Estimates for ideal, clean interfaces

estimated r2SCAN+rVV10 run on hexagonal niobium disilicide (10-10)/monoclinic arsenic trisulfide (010) interface (remark: this method failed a lab check: work of separation) finished: work of separation = 1.83 J/m²
estimated r2SCAN+rVV10 run on tetragonal Nb₃B₂(100)/orthorhombic TcP₃(100) interface (remark: this method failed a lab check: work of separation) finished: work of separation = 3.27 J/m²
estimated r2SCAN+rVV10 run on cubic Cu₃Au(110)/CsCl-type ErMg(111) interface finished: work of separation = 3.2 J/m²
estimated r2SCAN+rVV10 run on I4/mmm WSi2(110) on P-3m1 Pd3P2S8(0001) (remark: this method failed a lab check: work of separation) finished: work of separation = 0.63 J/m²
estimated r2SCAN+rVV10 run on rhombohedral antimony telluride (0001)/cubic potassium selenide (111) interface finished: work of separation = 0.21 J/m²
estimated r2SCAN+rVV10 run on R-3m Pt2Te3(0001) on Fm-3m PtIn2(111) finished: work of separation = 0.68 J/m²
estimated r2SCAN+rVV10 run on P-31m SrSb2O6(11-20) on P-3m1 HfS2(0001) finished: work of separation = 0.27 J/m²
estimated r2SCAN+rVV10 run on β-Ta₂N(11-2-1)/rhombohedral PdCoO₂(0001) interface finished: work of separation = 5.46 J/m²